Machine-learning estimates, not calculations

When hexagonal WS₂(0001) covered by trigonal TiTe₂(0001) is calculated with surrogate r2SCAN+rVV10 (remark: this method failed a lab check: work of separation), the work of separation W_sep is 0.27 J/m².

When La(001) on Li2O(111) (antifluorite structure) is calculated with surrogate r2SCAN+rVV10 (remark: this method failed a lab check: a work of adhesion's change between two substrates), the work of separation W_sep is 0.45 J/m².